Approximate values: calculated results with some random noise added.

Applied to Ta on Hf's site next to interstitial O in HfZrO4 (Pc, an ordered alloy) (remark: the host may rearrange around Ta_Hf–O_i(0)), approximate hybrid DFT (HSE06) gives the metastable transition level below conduction band (0/-1) as about 4.3 eV.
Here the work of separation for the interface between Na(110) and Al-ended Ti2AlN(0001) (211 MAX structure) is given by approximate r2SCAN+rVV10 as 1.4 J/m².
We report the approximate r2SCAN+rVV10 with HSE06 band edges electron barrier from the lower sheet into the upper for a PdS2/SnSe2 van der Waals heterostructure as about 1.03 eV.
Modelling the N–N complex (N(O)–N(O)) in ferroelectric orthorhombic hafnia with approximate DFT (r2SCAN), one finds that the binding energy (positive if they attract) (N_O(+1) + N_O(+2) → N_O–N_O(+3)) is about 3.3 eV.
When B for Si in plane 2 (site 2, with 4 Si as neighbours) at a contact of amorphous Ni0.50Si0.50 on Si, sample 4 is treated with approximate r2SCAN (VASP, relaxed), the shift of the electron barrier is 0.32 eV.
Entry for nitrogen substituted for germanium or silicon at the interface of Si0.5Ge0.5 grown on Si(001) (incorporated dose: 1.69x10^14 at/cm2) (remark: another sort of site lies lower; the alloy is an ordered stand-in): approximate DFT (r2SCAN) shift of the band offsets (Si0.5Ge0.5 less Si) = 0.0 eV.
We report the approximate DFT (r2SCAN) transition level above valence band (+2/0) for the Al–Al complex (Al(Mg)–Al(Mg)) in MgO (magnesia) (remark: at or just beyond a band edge in HSE06) as 6.0 eV.
We consider 4H-SiC(000-1) with a NbRh overlayer (remark: this method failed its lab check), for which the approximate r2SCAN with HSE06 band edges electron barrier is about 1.31 eV.
Within approximate hybrid DFT (HSE06), the binding energy (positive if they attract) (Fermi level at the conduction band's bottom) for the C–Mg complex (C(O)–Mg(In)) in cubic indium(III) oxide (remark: C_O–Mg_In(+3) has rearranged away from the named sites) comes to about 1.45 eV.
System: rhombohedral Ga2O3(0001) on SiO2(101) [P41212]; functional: approximate r2SCAN+rVV10 with HSE06 band edges; valence offset (film less substrate): 1.6 eV.
Density functional theory with approximate PBE0 puts the binding energy (positive if they attract) (B_Al(+1) + Zr_Al(+1) → B_Al–Zr_Al(+2)) for the B–Zr complex (B(Al)–Zr(Al)) in AlN (aluminum nitride) at 0.08 eV.
The approximate hybrid DFT (HSE06) value of the migration barrier (in all three dimensions) for migration of the Br interstitial in ordered zinc-blende Si0.5Ge0.5 (#216, singly negative) is about 1.33 eV.
[approximate DFT (r2SCAN)] The segregation energy at the deepest site for O in Pd at 750 K is about -1.03 eV.
In approximate hybrid DFT (HSE06), the segregation energy (from the interior of GaN) associated with the Fe-on-Al or Fe-on-Ga substitutional defect at the interface of Al0.25Ga0.75N on (0001) GaN (incorporated dose: 2.85x10^14 at/cm2) is 0.0 eV.
Estimated transition level above valence band (0/-1) for La on Ca's site next to Y on Ca's site in CaF2 (Fm-3m) (remark: the host may rearrange around La_Ca–Y_Ca(0); the host may rearrange around La_Ca–Y_Ca(-1)) (approximate PBE0): about 8.67 eV.
Going by approximate DFT (r2SCAN), the segregation energy at the deepest site for calcium in aluminum at 550 K should be -1.7 eV.
With exchange and correlation described by approximate hybrid DFT (HSE06), the migration barrier (in all three dimensions) for the Ge–vacancy pair moving on the Ga sublattice in GaAs (gallium(III) arsenide) (doubly negative) is 1.65 eV.
